PtAuGaN3 in Amm2 was studied in ML-r²SCAN+rVV10, where its absorption cross section per unit volume of a small sphere in water from 400 to 700 nm equals 12 μm²/μm³.